According to ML-DFT-r2SCAN, Sc2MgAu6 (space group C2/m) has a ρ_0λ product of 17 ×10⁻¹⁶ Ω m².
At the ML-DFT-r2SCAN level, La5Co2Rh5 (space group C2/m) shows a ρ_0λ product of 38 ×10⁻¹⁶ Ω m².
At the ML-DFT-r2SCAN level, ErAl13Co6Rh4 (space group Imm2, orthorhombic) shows a ρ_0λ product of 26 ×10⁻¹⁶ Ω m².
At the ML-r2SCAN+rVV10 level, Hf28N29 (space group R-3m, rhombohedral) shows a ρ_0λ product of 13 ×10⁻¹⁶ Ω m².
At the ML-DFT-r2SCAN level, ZrCuAg (space group P4/mmm) shows a ρ_0λ product of 22 ×10⁻¹⁶ Ω m².
According to ML-DFT-r2SCAN, La2CuMg16 (space group R3m) has a ρ_0λ product of 27 ×10⁻¹⁶ Ω m².
According to ML-DFT-r2SCAN, V2Mo3B6 (space group Cmmm) has a ρ_0λ product of 10 ×10⁻¹⁶ Ω m².
At the ML-DFT-r2SCAN level, CeNi2Ge2 (space group I4/mmm, tetragonal) shows a ρ_0λ product of 13 ×10⁻¹⁶ Ω m².
According to ML-DFT-r2SCAN, FeV2ZnSr (space group P4/mmm, tetragonal) has a ρ_0λ product of 24 ×10⁻¹⁶ Ω m².
At the ML-DFT-r2SCAN level, Cu14InPd (space group P4/mmm, tetragonal) shows a ρ_0λ product of 10 ×10⁻¹⁶ Ω m².
According to ML-DFT-r2SCAN, Ta3Nb5Si2Au2 (space group P-43m, cubic) has a ρ_0λ product of 19 ×10⁻¹⁶ Ω m².
At the ML-DFT-r2SCAN level, Sr9Y6Ta5In2N20 (space group P-1) shows a ρ_0λ product of 76 ×10⁻¹⁶ Ω m².
At the ML-DFT-r2SCAN level, Sc5Mn3Si6Ge3Pt6 (space group R3, rhombohedral) shows a ρ_0λ product of 47 ×10⁻¹⁶ Ω m².
At the ML-DFT-r2SCAN level, La8Pd2Al (space group I4mm) shows a ρ_0λ product of 26 ×10⁻¹⁶ Ω m².
At the ML-r2SCAN+rVV10 level, La3Ta2Co6As17 (space group C2/c, monoclinic) shows a ρ_0λ product of 51 ×10⁻¹⁶ Ω m².
According to ML-DFT-r2SCAN, Pt2RuZn6 (space group C2/m) has a ρ_0λ product of 15 ×10⁻¹⁶ Ω m².
According to ML-DFT-r2SCAN, Y2Pt4In3Sn (space group P-4m2, tetragonal) has a ρ_0λ product of 20 ×10⁻¹⁶ Ω m².
At the ML-DFT-r2SCAN level, Ag5SnTe6 (space group C2/m, monoclinic) shows a ρ_0λ product of 20 ×10⁻¹⁶ Ω m².
At the ML-DFT-r2SCAN level, Mg7In2Fe2Cu2Ni2 (space group P-4m2, tetragonal) shows a ρ_0λ product of 18 ×10⁻¹⁶ Ω m².
At the ML-DFT-r2SCAN level, SiPtZn (space group Cmcm) shows a ρ_0λ product of 20 ×10⁻¹⁶ Ω m².
According to ML-DFT-r2SCAN, Gd2Hf4Zr4Fe5Hg5 (space group P4/mmm, tetragonal) has a ρ_0λ product of 22 ×10⁻¹⁶ Ω m².
According to ML-r2SCAN+rVV10, Sr2YSiSe5 (space group Pmc21, orthorhombic) has a ρ_0λ product of 87 ×10⁻¹⁶ Ω m².
At the ML-DFT-r2SCAN level, Ir2PdSi2 (space group C2/m, monoclinic) shows a ρ_0λ product of 17 ×10⁻¹⁶ Ω m².
At the ML-DFT-r2SCAN level, HfTi2Ru (space group P4/mmm, tetragonal) shows a ρ_0λ product of 10 ×10⁻¹⁶ Ω m².